Estimated by a model fitted to DFT

Compound & Theory & Work of separation [J/m²] \\
\hline
rhombohedral InSe(0001) with a BaZnO$_2$(10$\bar{1}$0) overlayer & estimated r²SCAN+rVV10 & 0.4 \\
P-3m1 Ni2In3(10-10) on Pm-3m TbHg(110) & estimated r²SCAN+rVV10 & 2.4 \\
P6322 Ni3N(0001) on Cmcm ScGe2(010) & estimated r²SCAN+rVV10 & 3.7 \\
NiAl(110) with a LiPb(11$\bar{2}$0) overlayer & estimated r²SCAN+rVV10 & 1.5 \\